Learned estimates of DFT results for materials that may not exist (not first-principles results).

[ML-HSE06 with spin–orbit coupling] InxAl1−xAs (x = 0.4375)–GaAs1−xSbx (x = 0.75) heterointerface, coherently strained to (001)-oriented InP (remark: this method failed a lab check): CBO (GaAs0.25Sb0.75 − In0.4375Al0.5625As) = 0.06 eV
[ML-DFT (r2SCAN)] Ti3IrNi2Ga3 in P-6: B_0 = 174 GPa
[ML-DFT (r2SCAN)] Co3P in No. 82: B_0 = 216 GPa
[ML-DFT (r2SCAN)] amorphous Sn61Si37Zn2 oxide (remark: a learned potential made the glass): static dielectric constant ε_0 = 9.9
[ML-DFT (r2SCAN)] Na3CaY3Mg2Mo3O18 in No. 5: shear modulus of elasticity = 55 GPa
[ML-r²SCAN+rVV10] bilayer CdC4O2H4Cl2 (remark: this method failed a lab check): work of separation = 0.287 J m⁻²
[ML-DFT (r2SCAN)] non-crystalline 44.1ZnO–13In2O3–23.7SnO2–19.2WO3 (mol%) (remark: a learned potential made the glass): static dielectric constant ε_0 = 15.4
[ML-DFT (r2SCAN)] Sr2CaMoO6(021) slab in No. 59, from the bulk band edges: ionization potential = 5.93 eV
[ML-DFT (r2SCAN)] Ni2TaTi3 in No. 160: E_form = -0.24 eV/atom
[ML-r²SCAN+D3] amorphous Sb31Ge28Se41 (remark: a learned potential made the glass): estimated band gap excluding tail states = 1.17 eV
[ML-r²SCAN+rVV10 with HSE06 band edges] rhombohedral AlF3(01-12) on top of cubic RbH(100): VBO (AlF3 − RbH) = -7.25 eV
[ML-DFT (r2SCAN)] Cs6RbS in C2/c: shear modulus of elasticity = 3.60 GPa
[ML-r²SCAN with HSE06's shift] non-crystalline 73.4ZrO2–22.2Bi2O3–4.4Ga2O3 (mol%) (remark: a learned potential made the glass; this method failed a lab check): estimated Tauc gap = 3.80 eV
[ML-r²SCAN with HSE06 band edges] Ru2Si/4H-SiC(0001) Schottky junction (remark: this method failed a lab check): Schottky barrier Φ_n = 1.35 eV
[ML-DFT (r2SCAN)] Ag6IrI12 in R3m: shear modulus of elasticity = 6.1 GPa
[ML-DFT (r2SCAN)] face-centered cubic Pd, dilute limit of P doping: solution energy E_sol (elemental solute reference) = -0.94 eV
[ML-DFT (r2SCAN)] YNiSb in No. 62: plasma frequency ω_p = 1.40 eV
[ML-r²SCAN+rVV10] scheelite-type HfGeO4(112)/cubic V3Sn(100) (remark: this method failed a lab check): work of separation = 3.25 J m⁻²
[ML-DFT (r2SCAN)] Hf3Re deposited on a-SiO2 (remark: a learned potential made the glass; this method failed a lab check): effective work function = 3.61 eV
[ML-r²SCAN+rVV10 with HSE06 band edges] CrB-type NiB(010)/tetragonal AgIn5Se8(001) interface (remark: this method failed a lab check): Schottky barrier Φ_n = 0.05 eV
[ML-DFT (r2SCAN)] HfRhSb in No. 216, neutral V_{Sb}, Sb-rich chemical potentials: formation energy = 5.43 eV
[ML-r²SCAN+rVV10] hcp Lu(0001)/xenotime TbPO4(100) (remark: this method failed a lab check): work of separation = 1.47 J m⁻²
[ML-DFT (r2SCAN)] La2Ag4MgGa3 in No. 115: plasma frequency ω_p = 4.19 eV
[ML-r²SCAN+rVV10 with HSE06 band edges] Sb(0001)/ML PbI2 junction (remark: this method failed a lab check): Schottky barrier Φ_n = 0.06 eV